Machine-learning estimates for known or invented materials.

Calculations on Y3CuO5 [P2/c] with ML-r2SCANh yield a predicted bandgap of 3.53 eV.